Surrogate-model predictions

hafnon, HfSiO4, B on Si's site next to Ge on Si's site
functional: ML-HSE06
association energy for B_Si(+1) + Ge_Si(+1) → B_Si–Ge_Si(+2): 0.13 eV

InGaZnO4 (P2/m), H_i defect as a nearest neighbour of Mn on the Zn sublattice, an ordered alloy
functional: ML-estimated HSE06
remark: shallow levels aren't counted
location of ε(+3/+2) above the valence band edge: 0.11 eV

GaN (P63mc), Ti interstitial carrying total charge +4, wurtzite
functional: ML-estimated r2SCAN
migration barrier: 1.72 eV

4H-SiC, extra Cr atom between lattice sites adjacent to a single O atom replacing C
functional: ML-estimated HSE06
remark: shallow levels aren't counted
energy of the +1/0 transition above the valence band top: 2.4 eV

Al2O3 (R-3c), Se migration by the vacancy mechanism, corundum, on O's site, paired with a vacancy of O, charge +2
functional: surrogate r2SCAN
long-range migration barrier: 2.66 eV

zinc-blende ZnSe, substitutional Sr on the Zn site and one P atom in place of a host Se atom on neighbouring sites
functional: ML-estimated HSE06
association energy for P_Se(+1) + Sr_Zn(0) → P_Se–Sr_Zn(+1): 0.43 eV

monoclinic HfO2, 1NN complex of the Fe_i defect with P occupying one Hf site
functional: surrogate HSE06
remark: shallow levels aren't counted
+1/0 level below the conduction band minimum: 1.86 eV

diamond cubic Si, complex of Ag in place of one Si atom and substitutional Se on the Si sublattice
functional: estimated HSE06
binding energy (positive if they attract) (between neutral defects): 2.24 eV

A-type La2O3, nearest-neighbor pair of the La vacancy and a C_La substitution
functional: ML-predicted HSE06
energy gain upon C_La(-5) + v_La(-3) → C_La–v_La(-8): -1.48 eV

YOF (R-3m), vanadium migration by the interstitial mechanism, rhombohedral, charge +1
functional: estimated DFT-HSE06
migration barrier: 1.78 eV

zinc-blende ZnS, substitutional Ca on the Zn site and the N_i defect on neighbouring sites
functional: ML-estimated HSE06
binding energy (positive if they attract) (Ca_Zn(0) + N_i(+2) → Ca_Zn–N_i(+2)): 0.36 eV

tetragonal SrTiO3, interstitial N atom in the -3 charge state
functional: ML-HSE06
hopping barrier for long-range diffusion: 1.64 eV

cubic BN, complex of a C atom occupying a N site and Si substituting for B
functional: ML-predicted HSE06
binding energy associated with C_N(0) + Si_B(+1) → C_N–Si_B(+1): 0.27 eV

alpha-BeO, nearest-neighbour configuration of one Si atom in place of a host O atom and the Ga_Be substitutional defect
functional: ML-predicted HSE06
E_B (neutral): 5.35 eV

ZnTe (F-43m), migration of interstitial arsenic, zinc-blende, charge +1
functional: ML-predicted r2SCAN
migration enthalpy: 0.45 eV

diamond-cubic Ge (Fd-3m), Au_Ge-Bi_Ge pair
functional: ML-predicted HSE06
remark: shallow levels aren't counted
transition level for 0/-1 relative to the VBM: 0.39 eV

alpha-quartz SiO2 (P3221), Ga on the Si sublattice as a nearest neighbour of a single Te atom replacing O
functional: ML-estimated HSE06
Fermi-level-dependent binding energy at the conduction band's bottom: 0.34 eV

wurtzite ZnO, Si-on-Zn substitution with one Be atom in place of a host Zn atom as its nearest neighbour
functional: ML-HSE06
charge-conserving binding energy for Be_Zn(0) + Si_Zn(+2) → Be_Zn–Si_Zn(+2): 0.03 eV

rhombohedral perovskite LaAlO3, nearest-neighbour pair of the Ca-on-La substitution and one Si atom in place of a host La atom
functional: ML-predicted HSE06
binding energy of the complex formed via Ca_La(-1) + Si_La(+2) → Ca_La–Si_La(+1): 0.4 eV

rutile TiO2 (P42/mnm), Mg atom occupying a Ti site next to a Ta atom occupying a Ti site
functional: ML-estimated HSE06
complex binding energy with E_F at the host's own trapped hole's level: 0.14 eV

zinc-blende SiGe (F-43m), As_Si-F_Si pair, an ordered alloy
functional: estimated HSE06
association energy for As_Si(+1) + F_Si(0) → As_Si–F_Si(+1): 0.42 eV

CdTe (F-43m), zirconium migration by the interstitial mechanism, zinc-blende, charge +4
functional: estimated HSE06
energy barrier for diffusion (excluding formation): 1.55 eV

Cu2O (Pn-3m), As_O-P_Cu pair
functional: ML-estimated HSE06
remark: shallow levels aren't counted
ε(+2/+1) − E_V: 0.04 eV

monoclinic ZrO2, first-neighbour pair formed by Mn at a site normally held by Zr and one Li atom in an interstitial position
functional: ML-predicted HSE06
remark: shallow levels aren't counted
ε(0/-1) referenced to the valence band edge: 2.6 eV

β-Si3N4, P on N's site next to Ti on Si's site
functional: ML-HSE06
binding energy of the pair in charge state +3: 1.44 eV

GaP (F-43m), -1 state of Sb_Ga with a neighbouring V_Ga, zinc-blende
functional: ML-r2SCAN
diffusion barrier: 2.35 eV

tetragonal rutile SnO2, substitutional lanthanum on the tin sublattice next to a fluorine interstitial
functional: estimated HSE06
remark: shallow levels aren't counted
location of ε(-1/-2) above the valence band edge: 1.55 eV

Ga2O3 (C2/m), Sr_Ga with a neighbouring V_Ga with charge -4, β-phase
functional: ML-estimated r2SCAN
migration barrier: 2.34 eV

NiSi, vacancy-assisted O on Ni sites (with V_Ni), orthorhombic
functional: ML-predicted r2SCAN
diffusion barrier: 2.06 eV

ceria (CeO2) (Fm-3m), vacant Ce site and substitutional Ti on the Ce site side by side
functional: ML-estimated HSE06
remark: shallow levels aren't counted
ε(-2/-4) − E_V: 1.64 eV

copper, vacancy-assisted diffusion of substitutional vanadium on copper sites
functional: estimated DFT (r2SCAN)
migration barrier: 0.76 eV

bixbyite Sc2O3, mobile interstitial Fe with charge 0
functional: ML-estimated r2SCAN
activation energy for migration: 1 eV